At the ML-HSE06 with spin-orbit coupling where it matters, over all directions level, In4Se3S (P63mc) shows an electron effective mass of 0.159 m₀. At the ML-r²SCAN+rVV10 level, MgSnTe2 (P-4m2) shows an electron effective mass of 0.266 m₀. At the ML-r²SCAN level, Ca6Nb2O11 (Amm2) shows an electron effective mass of 1.51 m₀. According to ML-r²SCAN, tetragonal Sr2ZnSnO5 (P-4) has an electron effective mass of 0.36 m₀. At the ML-r²SCAN+U+rVV10 level, rhombohedral barium hexafluorogermanate (BaGeF6) (R-3m) shows an electron effective mass of 0.59 m₀. According to ML-r²SCAN+rVV10, monoclinic C8H6CuN8 (C2/c) has an electron effective mass of 24.4 m₀. According to ML-r²SCAN, In17Al6SbO36 (P1) has an electron effective mass of 0.37 m₀. According to ML-r²SCAN, orthorhombic ZnInAlO4 (Cmcm) has an electron effective mass of 0.29 m₀. At the ML-r²SCAN+rVV10 level, rhombohedral CsLiSr2Br6 (R3) shows an electron effective mass of 0.39 m₀. At the ML-r²SCAN+rVV10 level, Rb2PbHgI6 (P1) shows an electron effective mass of 0.62 m₀. At the ML-r²SCAN+U level, triclinic Cu7Mn6O19 (P-1) shows an electron effective mass of 3.4 m₀. According to ML-r²SCAN+rVV10, BaDy2S4 (Pnma) has an electron effective mass of 0.50 m₀. At the ML-r²SCAN+rVV10 level, Cs2O4In (P-1) shows an electron effective mass of 8.5 m₀. At the ML-r²SCAN level, orthorhombic GdIn3O6 (Pcca) shows an electron effective mass of 0.28 m₀. At the ML-r²SCAN level, rhombohedral Zr2TiW2O12 (R-3c) shows an electron effective mass of 1.56 m₀. At the ML-r²SCAN+rVV10 level, monoclinic Rb3Y2PuS6 (C2/m) shows an electron effective mass of 16.7 m₀. According to ML-r²SCAN, Ba2CuScO4 (P4/mmm) has an electron effective mass of 1.11 m₀. At the ML-r²SCAN level, rhombohedral Ba2ZrCu2SnO7 (R3m) shows an electron effective mass of 0.56 m₀. At the ML-r²SCAN level, orthorhombic Li2PdRhF8 (Cmmm) shows an electron effective mass of 5.9 m₀. At the ML-r²SCAN+rVV10 level, rhombohedral LiPbYBr6 (R-3) shows an electron effective mass of 1.79 m₀. According to ML-r²SCAN+rVV10, orthorhombic Mg13Cd3Ge2S20 (Immm) has an electron effective mass of 0.36 m₀. At the ML-r²SCAN+U+rVV10 level, RbAgFe2Cl8 (C2/m) shows an electron effective mass of 30 m₀. According to ML-r²SCAN+U, rhombohedral cobalt metastannate (CoSnO3) (R3c) has an electron effective mass of 0.29 m₀. According to ML-r²SCAN+rVV10, triclinic Na8H10Br4NiO6S2 (P-1) has an electron effective mass of 7.9 m₀. At the ML-r²SCAN+U level, cubic Li2Mn3Nb3Cu4O17 (P4332) shows an electron effective mass of 3.3 m₀. At the ML-r²SCAN+rVV10 level, triclinic C12H8CuIN4 (P-1) shows an electron effective mass of 5.2 m₀. According to ML-r²SCAN+rVV10, orthorhombic Al4Ge3Sb4SiO24 (Cmm2) has an electron effective mass of 0.36 m₀. At the ML-r²SCAN level, triclinic NiGa8Sn7F40 (P1) shows an electron effective mass of 12.3 m₀. According to ML-r²SCAN, monoclinic NaAgO2 (P21/c) has an electron effective mass of 1.17 m₀. According to ML-r²SCAN, triclinic MgHg2Bi2S6O24 (P-1) has an electron effective mass of 1.60 m₀. At the ML-r²SCAN level, Ca(AsF6)2 (I-42d) shows an electron effective mass of 0.94 m₀. At the ML-r²SCAN+U+rVV10 level, triclinic Cs4YFe6TeCl24 (P1) shows an electron effective mass of 24.5 m₀.